Estimated by a model fitted to DFT

With ML-r2SCAN+rVV10, we obtain for Cu(001) on TaB(101) (CrB structure) (remark: this method has passed no lab check, and failed one on pairs that react) a work of separation W_sep of 3.7 J/m^2. Calculations on hexagonal lanthanum(0001) deposited on tetragonal Ti5Se4(100) with ML-r2SCAN+rVV10 yield a work of separation W_sep of 1.6 J/m^2. With ML-r2SCAN+rVV10, we obtain for ruthenium(0001) bonded to Al-terminated aluminum diboride (0001) (remark: this method has passed no lab check, and failed one on pairs that react) a work of separation W_sep of 4.6 J/m^2. Calculations on L21 Co2FeAl(110) deposited on mullite-type Bi2Al4O9(010) with ML-r2SCAN+rVV10 (remark: this method failed a lab check: work of separation) yield a work of separation W_sep of 0.5 J/m^2. With ML-r2SCAN+rVV10, we obtain for cubic hafnium carbide (100) deposited on cubic dititanium carbide (100) a work of separation W_sep of 2.4 J/m^2. Calculations on Pm-3m Pd3Sn(111) on P213 PdGa(110) with ML-r2SCAN+rVV10 yield a work of separation W_sep of 2.5 J/m^2. Calculations on tetragonal cadmium diarsenide (110) deposited on hexagonal indium nitride (10-10) with ML-r2SCAN+rVV10 yield a work of separation W_sep of 1.1 J/m^2. With ML-r2SCAN+rVV10, we obtain for cubic scandium oxide (100) deposited on tetragonal gold(I) iodide (001) a work of separation W_sep of 0.5 J/m^2.